Q: What does ML-DFT-r2SCAN give for Ir in Al at 400 K?
A: The free energy change per solute atom on segregation from the bulk to grain boundaries is -0.6 eV.

Task: estimate the ML-DFT-r2SCAN result for Be in Ta at 750 K.
Answer: free energy change per solute atom on segregation from the bulk to grain boundaries -1.8 eV

Task: estimate the ML-DFT-r2SCAN result for La in W at 500 K.
Answer: free energy change per solute atom on segregation from the bulk to grain boundaries -2.7 eV

Q: What does ML-DFT-r2SCAN give for Mo alloyed with F (T = 900 K)?
A: The free energy change per solute atom on segregation from the bulk to grain boundaries is -2.6 eV.

Q: What does ML-DFT-r2SCAN give for Au alloyed with F (T = 450 K)?
A: The free energy change per solute atom on segregation from the bulk to grain boundaries is -0.5 eV.

Task: estimate the ML-DFT-r2SCAN result for B in Mo at 550 K.
Answer: free energy change per solute atom on segregation from the bulk to grain boundaries -3.0 eV

Task: estimate the ML-DFT-r2SCAN result for Ru alloyed with Li (T = 650 K).
Answer: free energy change per solute atom on segregation from the bulk to grain boundaries -0.5 eV

Q: What does ML-DFT-r2SCAN give for I in Ni at 900 K?
A: The free energy change per solute atom on segregation from the bulk to grain boundaries is -1.3 eV.

Task: estimate the ML-DFT-r2SCAN result for In-doped hcp-Co at 650 K.
Answer: free energy change per solute atom on segregation from the bulk to grain boundaries -0.6 eV

Task: estimate the ML-DFT-r2SCAN result for Pd-doped hcp-Co at 750 K.
Answer: free energy change per solute atom on segregation from the bulk to grain boundaries -0.3 eV

Q: What does ML-DFT-r2SCAN give for Ge in Cu at 550 K?
A: The free energy change per solute atom on segregation from the bulk to grain boundaries is -0.4 eV.

Task: estimate the ML-DFT-r2SCAN result for V in W at 650 K.
Answer: free energy change per solute atom on segregation from the bulk to grain boundaries -0.2 eV

Task: estimate the ML-DFT-r2SCAN result for Ti alloyed with Ni (T = 650 K).
Answer: free energy change per solute atom on segregation from the bulk to grain boundaries -0.6 eV

Task: estimate the ML-DFT-r2SCAN result for W alloyed with Hg (T = 500 K).
Answer: free energy change per solute atom on segregation from the bulk to grain boundaries -1.8 eV

Task: estimate the ML-DFT-r2SCAN result for Al alloyed with Ta (T = 500 K).
Answer: free energy change per solute atom on segregation from the bulk to grain boundaries -0.3 eV

Q: What does ML-DFT-r2SCAN give for Ta alloyed with S (T = 550 K)?
A: The free energy change per solute atom on segregation from the bulk to grain boundaries is -2.3 eV.

Q: What does ML-DFT-r2SCAN give for Co alloyed with Hg (T = 550 K)?
A: The free energy change per solute atom on segregation from the bulk to grain boundaries is -0.7 eV.

Q: What does ML-DFT-r2SCAN give for Ta alloyed with Ni (T = 600 K)?
A: The free energy change per solute atom on segregation from the bulk to grain boundaries is -1.3 eV.

Q: What does ML-DFT-r2SCAN give for Ni alloyed with F (T = 500 K)?
A: The free energy change per solute atom on segregation from the bulk to grain boundaries is -1.5 eV.

Task: estimate the ML-DFT-r2SCAN result for Ru alloyed with Ba (T = 600 K).
Answer: free energy change per solute atom on segregation from the bulk to grain boundaries -1.9 eV

Q: What does ML-DFT-r2SCAN give for Ru alloyed with Al (T = 400 K)?
A: The free energy change per solute atom on segregation from the bulk to grain boundaries is -0.4 eV.

Task: estimate the ML-DFT-r2SCAN result for Pd alloyed with Li (T = 550 K).
Answer: free energy change per solute atom on segregation from the bulk to grain boundaries 0.0 eV

Task: estimate the ML-DFT-r2SCAN result for Pd alloyed with La (T = 650 K).
Answer: free energy change per solute atom on segregation from the bulk to grain boundaries -0.9 eV

Q: What does ML-DFT-r2SCAN give for Pd alloyed with Ir (T = 650 K)?
A: The free energy change per solute atom on segregation from the bulk to grain boundaries is -0.1 eV.

Task: estimate the ML-DFT-r2SCAN result for Rh alloyed with O (T = 600 K).
Answer: free energy change per solute atom on segregation from the bulk to grain boundaries -1.2 eV

Task: estimate the ML-DFT-r2SCAN result for Ag alloyed with Li (T = 600 K).
Answer: free energy change per solute atom on segregation from the bulk to grain boundaries -0.1 eV

Q: What does ML-DFT-r2SCAN give for I in Cu at 450 K?
A: The free energy change per solute atom on segregation from the bulk to grain boundaries is -1.3 eV.

Q: What does ML-DFT-r2SCAN give for Cu alloyed with Sr (T = 750 K)?
A: The free energy change per solute atom on segregation from the bulk to grain boundaries is -1.9 eV.

Q: What does ML-DFT-r2SCAN give for Cu alloyed with N (T = 400 K)?
A: The free energy change per solute atom on segregation from the bulk to grain boundaries is -0.7 eV.

Q: What does ML-DFT-r2SCAN give for Te in hcp Co at 850 K?
A: The free energy change per solute atom on segregation from the bulk to grain boundaries is -0.7 eV.

Q: What does ML-DFT-r2SCAN give for Ni alloyed with F (T = 400 K)?
A: The free energy change per solute atom on segregation from the bulk to grain boundaries is -1.5 eV.